Learned estimates of DFT results for real and hypothetical materials (not calculations).

We ran ML-r²SCAN on trigonal Ta21Ti8Nb3Si16N16 [P3m1, #156] and found that its ħω_p (intraband, unscreened) is 3.8 eV.